Surrogate-model predictions

surrogate r²SCAN+rVV10 predicts that I222 Ag2BaSnS4(010) on R-3m TlSbTe2(01-12) has a work of separation of 0.5 J m-2.

surrogate r²SCAN+rVV10 predicts that P-421m BaS3(100) on P63mc GaN(10-10) has a work of separation of 0.7 J m-2.

surrogate r²SCAN+rVV10 gives a NiSi(001)/V2AlC(0001) junction a work of separation of 4.4 J m-2.

surrogate r²SCAN+rVV10 gives Ir(001) on OsB2(210) (ruthenium diboride structure) (remark: this method has passed no lab check, and failed one on pairs that react) a work of separation of 4.4 J m-2.